Estimates from a network trained on simulations for possibly hypothetical materials (not calculations)

monoclinic NaRaB5O9 (space group P2_1/c, #14), B_i by ML-r²SCAN with HSE06 band edges (remark: further charges may be stable) => transition level above valence band (+1/0) 4.30 eV
Cd3MnTe4 (space group I-42m), Te vacancy by ML-r²SCAN+rVV10 with HSE06 band edges (remark: further charges may be stable) => transition level above valence band (+1/0) 0.74 eV